Machine-learning estimates, not calculations

We ran ML-predicted HSE06 on the K–S complex (K<sub>Ge</sub>–S<sub>O</sub>) in α-quartz germanium oxide (space group P3<sub>1</sub>21, trigonal) and found that its binding energy E<sub>b</sub> for neutral defects (> 0 is attractive) is 3.84 eV.
When the P–Zr complex (P<sub>Si</sub>–Zr<sub>Si</sub>) in beta-trisilicon tetranitride (space group P6<sub>3</sub>/m, hexagonal) is calculated with ML-HSE06 (remark: shallow levels aren't counted), the trap level E<sub>t</sub> − E<sub>v</sub> (3-/2-) is 5 eV.